## CoIrSb₂Zr₂ (Pm)
ML-DFT (r2SCAN) results
formation enthalpy: -0.92 eV/atom

## C₂NRe₄W (P-6m2)
ML-hybrid DFT (HSE06) results
predicted band gap: 0.00 eV

## Lu₂MnS₄ (210) surface (Fd-3m)
ML-r2SCAN+rVV10 results
surface energy γ: 0.99 J/m^2

## ZnS–Hg₀.₆₂₅Mg₀.₃₇₅S₀.₇₅Te₀.₂₅ heterointerface, strained to GaAs₀.₂₅Sb₀.₇₅ (001)
ML-HSE06+SOC results
remark: this method failed a lab check
conduction band step from the first layer to the second layer: -0.88 eV

## As₄HgIn₄S (R3m), sulfur vacancy defect
ML-r2SCAN with HSE06 band edges results
remark: further charges may be stable
acceptor ionization energy (0/-): 0.49 eV

## Hf₂N₄NbSc (P2/m)
ML-DFT (r2SCAN) results
ρ(300 K): 27.5 μΩ-cm

## HfZrO4 (P-4m2), N on O's site
an ML model of the study of a defect (r2SCAN, against HSE06's band edges) results
remark: further charges may be stable
defect formation enthalpy at mid-gap E_F under the growth conditions most favourable to the defect: 1.18 eV

## Au₂Pb/GaP (001) stack
ML-DFT (r2SCAN) results
areal energy density of the interface: 0.60 J/m^2

## Cr3Ti on amorphous Al2O3
ML-DFT (r2SCAN) results
remark: a learned potential made the glass
work of adhesion W_ad for rigid separation: 3.02 J/m^2

## PbGeO3/Sr0.5Pb0.5HfO3 on SrHfO3(001)
an ML model of a dielectric-dependent hybrid+SOC results
remark: this method failed a lab check
valence band step from the second layer to the first layer: -0.02 eV

## AlMgRbS₃ (P-1)
ML-DFT (r2SCAN) results
effective mass (holes): 2.92 m_0

## a-SiSrScTiOxNy (Si:Sr:Sc:Ti = 77:10:9:4, O:N = 77:23)
an ML model of a learned potential results
mass density: 2.82 g/cm^3